Learned estimates of DFT results for real and hypothetical materials:

Within ML-r²SCAN, rhombohedral lanthanum zinc selenide (La<sub>2</sub>Zn<sub>2</sub>Se) (R-3m, rhombohedral) is found to have an estimated electronic band gap of 0.00 eV.

orthorhombic Y-Sn compound Y<sub>3</sub>Sn<sub>4</sub> (Cmcm, orthorhombic) was studied in ML-r²SCAN, where its estimated electronic band gap equals 0.00 eV.